{"compound": "Pb₂BrClF₂", "space_group": "No. 4", "method": "ML-r2SCAN", "shear modulus of elasticity [GPa]": 14}
{"compound": "Zr18Mo3N4", "space_group": "P-31m", "method": "ML-r2SCAN", "shear modulus of elasticity [GPa]": 53}